At the ML-r2SCAN level, the LaGe/AlGaAs₂(001) interface shows an interfacial energy per unit area (γ_int) of -0.5 J/m2.
According to ML-r2SCAN, Cu2Sb on β-Ga2O3(001) has an interfacial energy per unit area (γ_int) of 1.4 J/m2.
According to ML-r2SCAN, the Zr₃Au/c-BN(110) interface has an interfacial energy per unit area (γ_int) of 2.5 J/m2.
At the ML-r2SCAN level, the YS/c-BN(001) interface shows an interfacial energy per unit area (γ_int) of 3.2 J/m2.
According to ML-r2SCAN, the Ni₃B/ZnO(0001) interface has an interfacial energy per unit area (γ_int) of 1.8 J/m2.
According to ML-r2SCAN, the Zr₃In/O-terminated diamond(001) interface has an interfacial energy per unit area (γ_int) of -6.0 J/m2.
According to ML-r2SCAN, the TiC/Cd₂SeTe(001) interface has an interfacial energy per unit area (γ_int) of 0.6 J/m2.
At the ML-r2SCAN level, the NbRh₃/InP(001) interface shows an interfacial energy per unit area (γ_int) of 0.1 J/m2.
At the ML-r2SCAN level, the Ta₃Au/GaN(0001̄) interface shows an interfacial energy per unit area (γ_int) of 0.7 J/m2.
At the ML-r2SCAN level, the LaSe/Si(111) interface shows an interfacial energy per unit area (γ_int) of 0.7 J/m2.
At the ML-r2SCAN level, CrSi on 3C-SiC(001) shows an interfacial energy per unit area (γ_int) of 2.5 J/m2.
At the ML-r2SCAN level, ScRh on 3C-SiC(001) shows an interfacial energy per unit area (γ_int) of 1.3 J/m2.
According to ML-r2SCAN, the Y₂C/CdZnTe₂(110) interface has an interfacial energy per unit area (γ_int) of -0.9 J/m2.
At the ML-r2SCAN level, the HfCo₂/O-terminated diamond(110) interface shows an interfacial energy per unit area (γ_int) of -2.0 J/m2.
At the ML-r2SCAN level, TiPdGe on GaAs(001) shows an interfacial energy per unit area (γ_int) of 0.8 J/m2.
At the ML-r2SCAN level, Ca5Au3 on Ge(110) shows an interfacial energy per unit area (γ_int) of -0.2 J/m2.
At the ML-r2SCAN level, the ZrSi/GaN(101̄0) interface shows an interfacial energy per unit area (γ_int) of 1.0 J/m2.
According to ML-r2SCAN, the TiOs/AlN(101̄0) interface has an interfacial energy per unit area (γ_int) of 2.8 J/m2.
According to ML-r2SCAN, the ScPd₃/Si(001) interface has an interfacial energy per unit area (γ_int) of 0.1 J/m2.
According to ML-r2SCAN, the Ru₂Si/β-Ga₂O₃(001) interface has an interfacial energy per unit area (γ_int) of 1.7 J/m2.
At the ML-r2SCAN level, HfSn on GaP(110) shows an interfacial energy per unit area (γ_int) of 0.2 J/m2.
According to ML-r2SCAN, the Pt₃Si/4H-SiC(0001) interface has an interfacial energy per unit area (γ_int) of 0.5 J/m2.
According to ML-r2SCAN, WC on CdSe(000-1) has an interfacial energy per unit area (γ_int) of 2.2 J/m2.
According to ML-r2SCAN, the PtSn/Cd₂SeTe(110) interface has an interfacial energy per unit area (γ_int) of 0.8 J/m2.